Output of a DFT surrogate (not first-principles results).

[ML-DFT-r2SCAN] Mg5ZnGa2 [I4/mcm], (110) surface plane: γ_surf = 0.8 J/m2